Machine-learning estimates for known or invented materials (not first-principles results).

[ML-r2SCAN] BaCu2GeS4 (Pmn2_1), neutral V_S, in the sulfur-rich limit: energy of formation = 1.93 eV
[ML-r2SCAN+U] CoNd2CaO5 (Immm), neutral V_O, in the oxygen-rich limit: energy of formation = 5.24 eV
[ML-r2SCAN] AgYO2 (P6_3/mmc), neutral V_Ag, in the silver-rich limit: energy of formation = 2.02 eV
[ML-r2SCAN] La6Fe2Zn (Immm), neutral Fe vacancy, Fe-rich: energy of formation = 0.29 eV
[ML-r2SCAN] In2Rh3Se2 (R-3m), neutral V_Se, in the selenium-rich limit: energy of formation = 2.58 eV
[ML-r2SCAN+rVV10] ordered Mg0.5Zn0.5S (R3m), neutral V_Zn, in the zinc-rich limit: energy of formation = 4.94 eV
[ML-r2SCAN] W2Sc2Si2C (C2/m), neutral V_Si, in the silicon-rich limit: energy of formation = 2.96 eV
[ML-r2SCAN] Zr2SrCaO6 (P4/mmm), neutral V_O, in the oxygen-rich limit: energy of formation = 6.60 eV